Properties predicted by machine learning for materials that may not exist (not first-principles results):

amorphous Al9Sb9Te76Se6 | ML-r2SCAN+D3 (remark: a learned potential made the glass) | estimated E_g excluding tail states: 0.94 eV
glassy Mg₀.₃₆La₀.₃₁Si₀.₂₅Al₀.₀₈O₀.₉₉₈N₀.₂₉₈ | ML-HSE06 hybrid DFT (remark: a learned potential made the glass) | estimated electronic band gap taking tail states into account: 3.89 eV
glassy Sb₃₁Se₆₉ | ML-HSE06 hybrid DFT (remark: a learned potential made the glass) | estimated E_g excluding tail states: 1.41 eV
amorphous Si57Ta43 oxide | ML-r2SCAN meta-GGA (remark: a learned potential made the glass) | estimated electronic band gap taking tail states into account: 4.04 eV
glassy Ga₁₀Sb₄₃Se₄₇ | ML-HSE06 hybrid DFT (remark: a learned potential made the glass) | estimated E_g excluding tail states: 1.60 eV
glassy Ga₁₉As₃₁Te₈Se₁₈S₂₄ | ML-r2SCAN+D3 (remark: a learned potential made the glass) | estimated E_g excluding tail states: 1.55 eV
glassy As₁₆Te₁₄Se₇₀ | ML-r2SCAN+D3 (remark: a learned potential made the glass) | estimated E_g excluding tail states: 1.36 eV
glassy (SiO₂)₀.₈₃(Ta₂O₅)₀.₁₄₆(Y₂O₃)₀.₀₂₃ | ML-HSE06 hybrid DFT (remark: a learned potential made the glass) | estimated electronic band gap taking tail states into account: 5.26 eV
glassy Ge₅Sb₄₆Se₁₇S₃₂ | ML-HSE06 hybrid DFT (remark: a learned potential made the glass) | estimated E_g excluding tail states: 1.78 eV
glassy Ge₀.₉₂Sc₀.₀₈O₁.₁₉₃N₀.₅₁₁ | ML-HSE06 hybrid DFT (remark: a learned potential made the glass) | estimated electronic band gap taking tail states into account: 3.53 eV
glassy Ge₅₇Si₇Se₃₆ | ML-r2SCAN+D3 (remark: a learned potential made the glass) | estimated E_g excluding tail states: 1.31 eV
glassy (SiO₂)₀.₇₀₂(Ta₂O₅)₀.₁₇(TiO₂)₀.₁₂₉ | ML-r2SCAN meta-GGA (remark: a learned potential made the glass) | estimated electronic band gap taking tail states into account: 3.71 eV